Estimates for ideal, clean interfaces

film of As(0001) on c-BN(110)
functional: estimated r2SCAN+rVV10
remark: this method failed a lab check: work of separation
ideal work of separation (W_sep): 0.3 J m-2